Rough figures, taken from calculations and perturbed at random.

The pair binding energy (neutral defects, positive if bound) that approximate HSE assigns to the O(N)–Sc(Ga) center in gallium nitride is about 0.2 eV.
Our approximate HSE estimate of the pair binding energy (neutral defects, positive if bound) for the complex formed by phosphorus incorporated on the silicon sublattice and vanadium incorporated on the silicon sublattice in 4H-silicon carbide (P63mc) is 1.94 eV.
Evaluating the pair binding energy (neutral defects, positive if bound) for the Zr(Y)–O(i) center in cubic yttria with approximate HSE gives about 3.23 eV.
The approximate HSE result for the pair binding energy (neutral defects, positive if bound) of S on O's site next to Zr on Hf's site in monoclinic HfO2 (P21/c) is 0.20 eV.
Approximate HSE | F on O's site next to a vacancy of O in anatase TiO2 (I41/amd) | pair binding energy (neutral defects, positive if bound) | -0.29 eV
For the pair binding energy (neutral defects, positive if bound) of the Sb(Ge)–V(Ge) center in rutile germania (P42/mnm) (remark: the host may rearrange around Sb_Ge–v_Ge(0); v_Ge(0) can rearrange into a lower defect; the host may rearrange around v_Ge(0); v_Ge can rearrange into a lower defect), approximate HSE yields about 2.9 eV.
[approximate HSE] The pair binding energy (neutral defects, positive if bound) for the C(Si)–N(C) center in 4H-silicon carbide is 1.5 eV.
Q: What is the approximate HSE pair binding energy (neutral defects, positive if bound) for the B(Si)–C(N) center in sinoite (disilicon dinitride oxide) (remark: B_Si–C_N can rearrange into a lower defect)? A: 0.6 eV.
We report the approximate HSE pair binding energy (neutral defects, positive if bound) for the B(C)–B(Si) center in 4H-silicon carbide as 1.5 eV.
Entry for the S(As)–Zn(Ga) center in gallium arsenide: approximate HSE pair binding energy (neutral defects, positive if bound) = 1.87 eV.
The approximate HSE number for the pair binding energy (neutral defects, positive if bound) of Si on In's site next to Sn on In's site in bixbyite In2O3 (Ia-3) is -0.1 eV.
The entry for the V(Se)–H(i) center in zinc selenide records the approximate HSE pair binding energy (neutral defects, positive if bound) as about 1.92 eV.
What does approximate HSE give for the pair binding energy (neutral defects, positive if bound) of the Mn(Ga)–V(Ga) center in gallium nitride? about 0.45 eV.
Note on the S(N)–F(i) center in gallium nitride (remark: F_i can rearrange into a lower defect): pair binding energy (neutral defects, positive if bound) with approximate HSE is about 3.07 eV.
